At the ML-DFT (r2SCAN) level, a trigonal MnCuCo2Sn2(10-12) slab (P-3m1) shows a work function of 4.44 eV.